# Neural-network predictions for materials that may not exist (not first-principles results)

| compound | space group | case | theory | ΔE$_f$ [eV] |
|---|---|---|---|---|
| Er$_3$Ga$_2$ | I4/mcm | neutral Er vacancy, at the Er-rich extreme | ML-r²SCAN+rVV10 | 2.65 |
| HfZrC | F$\bar{4}$3m | neutral C vacancy, at the C-rich extreme | ML-r²SCAN | 3.34 |
| Ba$_2$CrN$_3$ | P$\bar{1}$ | neutral Ba vacancy, at the Ba-rich extreme | ML-r²SCAN | 2.85 |
| SrCa7Nb16O32 | Cm | neutral O vacancy, O-rich | ML-r²SCAN | 5.55 |
| CaPt$_2$O$_5$ | P$\bar{1}$ | neutral O vacancy, at the O-rich extreme | ML-r²SCAN | 2.08 |
| Sn$_3$Se$_4$ | C2/m | neutral Se vacancy, at the Se-rich extreme | ML-r²SCAN | 1.28 |
| Zr$_4$Fe$_7$Ge$_6$ | Im$\bar{3}$m | neutral Fe vacancy, at the Fe-rich extreme | ML-r²SCAN | 0.87 |
| Ti$_2$CN$_4$ | P1 | neutral N vacancy, at the N-rich extreme | ML-r²SCAN+rVV10 | 1.58 |
| SrCrSeO$_6$ | C2 | neutral O vacancy, at the O-rich extreme | ML-r²SCAN | 1.88 |
| ordered In$_{0.75}$Ga$_{0.25}$As$_{0.5}$P$_{0.5}$ | P$\bar{4}$3m | neutral As vacancy, at the As-rich extreme | ML-r²SCAN+rVV10 | 3.01 |
| YbFe5P3 | Cmcm | neutral Fe vacancy, Fe-rich | ML-r²SCAN | 0.71 |
| Zr$_{11}$N$_{12}$ | P$\bar{3}$m1 | neutral N vacancy, at the N-rich extreme | ML-r²SCAN | 3.02 |
| Mg$_2$Cr$_2$S$_5$ | P$\bar{6}$m2 | neutral Mg vacancy, at the Mg-rich extreme | ML-r²SCAN+rVV10 | 4.27 |
| Pd$_6$GaGe | P2$_1$/m | neutral Ge vacancy, at the Ge-rich extreme | ML-r²SCAN | 2.68 |
| CaY$_2$Ag$_6$ | P6/mmm | neutral Y vacancy, at the Y-rich extreme | ML-r²SCAN | 2.31 |
| Ac$_2$Co$_8$Cu$_3$Ge$_2$P$_5$ | P4/nmm | neutral P vacancy, at the P-rich extreme | ML-r²SCAN | 3.23 |